Estimates for ideal, clean interfaces

Ti2InN (0001) on Gd3BiO3 (20-1) by ML-estimated r2SCAN+rVV10 (remark: this method failed a lab check: work of separation) → work of separation 3 J/m²
hexagonal cobalt (10-10) on erbium antimonide (100) by ML-estimated r2SCAN+rVV10 → work of separation 2.3 J/m²
Pt3Sn (111)/TiO2-ended cubic perovskite-type barium titanate (001) by ML-estimated r2SCAN+rVV10 (remark: this method failed a lab check: a work of adhesion's change between two substrates) → work of separation 1.1 J/m²
molybdenum disilicide (001) on orthorhombic bismuth vanadate (010) by ML-estimated r2SCAN+rVV10 (remark: this method failed a lab check: work of separation) → work of separation 1.9 J/m²
Pm-3m LaMg(100) on P213 CoSi(100) by ML-estimated r2SCAN+rVV10 → work of separation 2.9 J/m²
P-6m2 MoP(10-11) on I-42d AgGaS2(103) by ML-estimated r2SCAN+rVV10 (remark: this method failed a lab check: work of separation) → work of separation 1.6 J/m²
titanium trialuminide (101) on Zr2Ni (211) by ML-estimated r2SCAN+rVV10 → work of separation 3.9 J/m²
Ti3AlN (110) on indium (001) by ML-estimated r2SCAN+rVV10 → work of separation 2.9 J/m²
Pm-3m YZn(110) on Pm-3m CsPbF3(110) by ML-estimated r2SCAN+rVV10 (remark: this method failed a lab check: work of separation) → work of separation 1.4 J/m²
tungsten ditelluride (001) on aluminum phosphide (110) by ML-estimated r2SCAN+rVV10 (remark: this method failed a lab check: work of separation) → work of separation 0.2 J/m²
Ir3Si (110) on lanthanum chromite (100) by ML-estimated r2SCAN+rVV10 (remark: this method failed a lab check: work of separation) → work of separation 2.1 J/m²
nickel(II) sulfide (11-20) on potassium telluride (111) by ML-estimated r2SCAN+rVV10 (remark: this method failed a lab check: work of separation) → work of separation 0.4 J/m²
I4/m Nb5Se4(100) on Fm-3m TbN(100) by ML-estimated r2SCAN+rVV10 (remark: this method failed a lab check: work of separation) → work of separation 0.5 J/m²
divanadium carbide (010) on SrGeTeO6 (0001) by ML-estimated r2SCAN+rVV10 (remark: this method failed a lab check: work of separation) → work of separation 1.2 J/m²
Fm-3m K2Se(111) on Fm-3m PbF2(111) by ML-estimated r2SCAN+rVV10 → work of separation 0.3 J/m²
LuMg (110) on molybdenum (110) by ML-estimated r2SCAN+rVV10 → work of separation 3.5 J/m²